Properties predicted by machine learning

compound & space group & method & estimated electronic band gap [eV] \\
\hline
TiIn3Ge2W3N6 & R3, no. 146 & ML-HSE06 & 0.00 \\